A fitted model's guesses for materials that may not exist

When Li₄GaAl₃O₈ [R3̄m, No. 166] is calculated with ML-DD-RSH-CAM with spin-orbit coupling, the predicted E_gap is 9.70 eV.
When La8Se2S14O3 [P21/c] is calculated with ML-r²SCAN, the E_form is -2.17 eV atom⁻¹.